1. PbNaNO6 (P312, #149): ML-DFT-HSE06 clamped-ion dielectric permittivity ε(∞) 3.15